formula & symmetry & theory & remark & result \\
\hline
ScY3 & P6_3/mmc & ML-DFT (r2SCAN) & - & predicted E_g 0.00 eV \\
interface of La0.5Bi0.5Al0.75Sc0.25O3 with SrZr0.25Ti0.75O3 grown on LaScO3(001) & - & an ML model of a dielectric-dependent hybrid with spin–orbit coupling & this method failed a lab check & ΔE_c (SrZr0.25Ti0.75O3 relative to La0.5Bi0.5Al0.75Sc0.25O3) -0.65 eV \\